In place of calculations or measurements, all entries below give a machine-learned model's estimate of what the named method would yield. Some random noise has been added.

ML-predicted r2SCAN meta-GGA | In(101)/Nb-terminated Nb2AlC(0001) with 8.0 atoms of B per square nanometre between film and substrate (remark: not checked against measurements) | relaxed adhesion energy (work per area to split the interface, minimized over which surface keeps the impurity) | 2.2 J m-2
The ML-predicted r2SCAN meta-GGA data give the interface segregation energy (lowest-energy interface site minus semiconductor bulk site) for In occupying one Si site at the a-ZrO1.71N0.19/SiGe3(001) interface (remark: an idealized interface; a learned potential made the glass) as -0.4 eV.
Density functional theory with ML-predicted r2SCAN+rVV10 puts the work of separation (relaxed, with the impurity staying on whichever surface gives the lower energy) for an overlayer of Ir(001) on VN(110) with 0.80 ML of N at the buried interface (remark: this method has passed no lab check, and failed one on pairs that react) at about 2.8 J m-2.
Entry for the interface between Sb(0001) and S-terminated Ti2SC(0001) containing B at 1/4 monolayer coverage (remark: not checked against measurements): ML-predicted r2SCAN meta-GGA relaxed work of adhesion = 0.1 J m-2.
Within ML-predicted HSE06 hybrid DFT, the binding energy (positive if they attract) (between neutral defects) for a vacancy of O next to interstitial Cu in Si2N2O (Cmc21) comes to about 2.77 eV.
ML-predicted r2SCAN meta-GGA best-site segregation energy for one Na atom in an interstitial position in the interfacial region of IrGa/SiGe(110) (remark: an idealized interface): -1.6 eV.
For Pt(001) on SrMoO4(112) with 7.4 atoms/nm² of S trapped beneath the film (remark: this method failed a lab check: a work of adhesion's change between two substrates), ML-predicted r2SCAN+rVV10 gives the relaxed work of adhesion as 0.52 J m-2.
